Machine-learning estimates, not calculations

Calculations on the chromium–phosphorus complex (Cr_i–P_O) in ZnO with estimated HSE06 (remark: shallow levels aren't counted) yield a transition level above valence band (+4/+3) of 0 eV.
Calculations on the zirconium–iodine complex (Zr_B–I_N) in h-BN [P63/mmc] with ML-estimated HSE06 (remark: shallow levels aren't counted) yield a transition level above valence band (0/-1) of 4.71 eV.
Calculations on the tantalum–indium complex (Ta_Zr–In_Zr) in ZrSiO4 [I41/amd] with estimated HSE06 (remark: shallow levels aren't counted) yield a transition level above valence band (0/-1) of 5.4 eV.
With estimated HSE06, we obtain for the magnesium–bismuth complex (Mg_C–Bi_C) in diamond (C) (remark: shallow levels aren't counted) a transition level above valence band (+1/0) of 2.99 eV.
With ML-estimated HSE06, we obtain for the lithium–calcium complex (Li_i–Ca_Si) in 4H-SiC (remark: shallow levels aren't counted) a transition level above valence band (0/-1) of 0.98 eV.
Calculations on the nitrogen–carbon complex (N_i–C_Al) in AlN with estimated HSE06 (remark: shallow levels aren't counted) yield a transition level above valence band (+3/+2) of 0.45 eV.
With ML-estimated HSE06, we obtain for the tungsten–beryllium complex (W_In–Be_Ga) in InGaZnO4 [P2/m] (alloy with ordered site occupancy) (remark: shallow levels aren't counted) a transition level above valence band (+1/0) of 2.96 eV.
Calculations on the zirconium–titanium complex (Zr_Si–Ti_Si) in β-Si3N4 with estimated HSE06 (remark: shallow levels aren't counted) yield a transition level above valence band (-1/-2) of 4.7 eV.